Machine-learning estimates, not calculations

At the estimated r2SCAN+rVV10 level, Ca<sub>3</sub>SiO(110) covered by MgBr<sub>2</sub>(0001) shows an interface separation energy of 0.28 J/m². According to estimated r2SCAN+rVV10, AlF<sub>3</sub>(10-11) covered by ZrSe<sub>2</sub>(0001) has an interface separation energy of 0.13 J/m². At the estimated r2SCAN+rVV10 level, SrY<sub>2</sub>O<sub>4</sub>(001) covered by NbP(101) (remark: this method failed a lab check: work of separation) shows an interface separation energy of 1.4 J/m². At the estimated r2SCAN+rVV10 level, P-31m CdAs2O6(10-10) on R-3m CuInO2(01-12) shows an interface separation energy of 0.94 J/m². At the estimated r2SCAN+rVV10 level, Pd<sub>3</sub>Sn(111) covered by In(110) shows an interface separation energy of 2.31 J/m². At the estimated r2SCAN+rVV10 level, TaAs<sub>2</sub>(20-1) covered by ScPt<sub>3</sub>(100) shows an interface separation energy of 3.01 J/m². According to estimated r2SCAN+rVV10, Ag(100) covered by Co<sub>2</sub>MnSi(110) has an interface separation energy of 2.66 J/m². According to estimated r2SCAN+rVV10, Ni<sub>3</sub>P(110) covered by NdTe(100) has an interface separation energy of 1.83 J/m². According to estimated r2SCAN+rVV10, P-3m1 PtTe2(0001) on P-62m Pd2Ge(10-10) has an interface separation energy of 1.46 J/m². At the estimated r2SCAN+rVV10 level, anti-rutile-structured Ti<sub>2</sub>N(101) covered by Ni(111) (remark: this method has passed no lab check, and failed one on pairs that react) shows a work of interfacial separation per unit area of 3.57 J/m². According to estimated r2SCAN+rVV10, Fm-3m ZrB12(110) on P63/mmc Ti3SiC2(0001) has an interface separation energy of 5.44 J/m². At the estimated r2SCAN+rVV10 level, Ni<sub>3</sub>B(001) covered by YbPd(111) shows an interface separation energy of 3.37 J/m². According to estimated r2SCAN+rVV10, monoclinic HfO<sub>2</sub>(11-1) covered by Pb<sub>3</sub>O<sub>4</sub>(100) has an interface separation energy of 1.14 J/m². At the estimated r2SCAN+rVV10 level, ilmenite-structured MgTiO<sub>3</sub>(0001) covered by Rh(001) (remark: this method failed a lab check: a work of adhesion's change between two substrates) shows a work of interfacial separation per unit area of 1.27 J/m². At the estimated r2SCAN+rVV10 level, Pd<sub>4</sub>S(001) covered by ScPd<sub>3</sub>(110) shows an interface separation energy of 3.72 J/m². According to estimated r2SCAN+rVV10, YNi<sub>2</sub>(110) covered by ScPt(110) has an interface separation energy of 2.98 J/m². At the estimated r2SCAN+rVV10 level, F-43m GaP(100) on C2/c BiO2(100) shows an interface separation energy of 3.95 J/m². According to estimated r2SCAN+rVV10, AlNbO<sub>4</sub>(001) covered by Sb<sub>2</sub>Te(0001) (remark: this method failed a lab check: work of separation) has an interface separation energy of 0.25 J/m². According to estimated r2SCAN+rVV10, Ni<sub>3</sub>S<sub>2</sub>(01-12) covered by PtSn<sub>2</sub>(111) has an interface separation energy of 1.99 J/m². According to estimated r2SCAN+rVV10, NdZn(100) covered by HfSi<sub>2</sub>(010) has an interface separation energy of 3.59 J/m². According to estimated r2SCAN+rVV10, Im-3m Nb(110) on Fm-3m Co(100) has an interface separation energy of 4.83 J/m². At the estimated r2SCAN+rVV10 level, Sb<sub>2</sub>S<sub>3</sub>(100) covered by HfMo<sub>2</sub>(100) (remark: this method failed a lab check: work of separation) shows an interface separation energy of 3.68 J/m². At the estimated r2SCAN+rVV10 level, ScB<sub>2</sub>(10-11) covered by LaPb<sub>3</sub>(100) shows an interface separation energy of 1.83 J/m². According to estimated r2SCAN+rVV10, Ni<sub>2</sub>Si(101) covered by CoSn(10-10) has an interface separation energy of 3.1 J/m². According to estimated r2SCAN+rVV10, BaTe(100) covered by TaRu(101) (remark: this method failed a lab check: work of separation) has an interface separation energy of 1.1 J/m². According to estimated r2SCAN+rVV10, TaB(010) covered by Nb<sub>2</sub>B<sub>3</sub>(010) has an interface separation energy of 7.46 J/m². At the estimated r2SCAN+rVV10 level, Ru(0001) covered by Ag<sub>3</sub>Sn(100) shows an interface separation energy of 2.94 J/m². According to estimated r2SCAN+rVV10, NiSb<sub>2</sub>(010) covered by TiGe<sub>2</sub>(111) has an interface separation energy of 1.49 J/m². At the estimated r2SCAN+rVV10 level, hexagonal CdS(11-20) covered by Nb<sub>4</sub>N<sub>5</sub>(001) (remark: this method failed a lab check: work of separation) shows an interface separation energy of 1.06 J/m². According to estimated r2SCAN+rVV10, MgGeAs<sub>2</sub>(001) covered by CrO<sub>2</sub>(100) (remark: this method failed a lab check: work of separation) has an interface separation energy of 1.28 J/m². At the estimated r2SCAN+rVV10 level, Pm-3m SrTl(100) on C2/c Cu6Sn5(001) shows an interface separation energy of 1.73 J/m². At the estimated r2SCAN+rVV10 level, Fm-3m VH2(110) on Pnnm CuSe2(010) shows an interface separation energy of 1.46 J/m².